Compound  Space group  Theory  DOS(EF) [per eV per atom]
Sc5Nb4Rh  P4/mmm  ML-r2SCAN  1.01